Machine-learning estimates, not calculations

crystal, space group, system, theory, "binding energy Eb ((Ca_Ga–La_Ga)[0] from Ca_Ga[0] + La_Ga[0], positive if bound) [eV]"
β-gallium oxide, C2/m, (La_Ga + Ca_Ga) complex, estimated HSE06, 0.3